According to ML-r2SCAN meta-GGA, Co3Ag2Ge (space group #194) has a density of 9.3 g/cm³.